Compound  Space group  Functional  Mean longitudinal polar phonon [meV]
InLaBa3Se6  R-3c  ML-r²SCAN+rVV10 and r²SCAN  23.2
Ba3Sc2N4  I4/mmm  ML-r2SCAN meta-GGA  45.3
Ra3B4P4PbO20  P3221  ML-r2SCAN meta-GGA  41.6
CdInSe3  P-31m  ML-r²SCAN+rVV10 and r²SCAN  21.9
PdBaS2  Cmcm  ML-r²SCAN+rVV10 and r²SCAN  17.4
cadmium aluminum selenide (CdAl2Se4)  I-4  ML-r2SCAN meta-GGA  29.6
ZnHgSi2As4  I-4  ML-r2SCAN meta-GGA  26.0
Hg2MgS3  Cc  ML-r²SCAN+rVV10 and r²SCAN  25.1
CuZrLuBa2Se6  Pnma  ML-r²SCAN+rVV10 and r²SCAN  22.3
strontium gadolinium tantalate (Sr2GdTaO6)  Immm  ML-r2SCAN meta-GGA  65.0
Pd2KO3  R-3m  ML-r2SCAN meta-GGA  41.9
Li2SiS3  Cmc2_1  ML-r2SCAN meta-GGA  56.8
Bi8Sb4Te3S3  Pmn2_1  ML-r²SCAN+rVV10 and r²SCAN  17.7
ScGa(NbO4)2  P21  ML-r2SCAN meta-GGA  80.0
LiRbP2O6  Fdd2  ML-r2SCAN meta-GGA  48.0
thallium molybdate (Tl2MoO4)  Pnma  ML-r2SCAN meta-GGA  23.4